A fitted model's guesses (not calculations):

[ML-r2SCAN+rVV10] amorphous Co57Lu43 oxide (remark: a learned potential made the glass): formation energy per atom (E_form) = -2.63 eV per atom
[ML-r2SCAN+rVV10 with HSE06 band edges] Si2N2O(010) with a Na(110) overlayer: Schottky barrier height for electrons = 3.27 eV
[an ML model of the study of a defect (r2SCAN+rVV10, against HSE06's band edges, with one trapped carrier's self-interaction removed)] MgCd3Te4 (P-43m), Cu on Cd's site (remark: further charges may be stable): ΔHf of the defect at EF = E_VBM + Eg/2 in its most favorable growth limit = 0.36 eV
[ML-DFT-r2SCAN] amorphous Fe62B25Hf7Zr6 (remark: a learned potential made the glass; the modulus is about 15% above a fully relaxed glass's): modulus of elasticity = 167 GPa
[ML-r2SCAN+D3] a-Ga0.32Al0.2As0.48 (remark: a learned potential made the glass): estimated band gap excluding tail states = 1.94 eV
[ML-DFT-r2SCAN] elemental tantalum (Im-3m, No. 229), dilute Hf solute: enthalpy of solution from the pure element = 0.50 eV
[ML-r2SCAN+rVV10] (010) LaMoO4 surface (C2/c, No. 15): E_vac − E_VBM = 3.96 eV
[ML-DFT-r2SCAN] lanthanum orthotantalate (P6_3cm, No. 185) (remark: without LO-TO splitting): highest Γ-point phonon frequency = 842 cm-1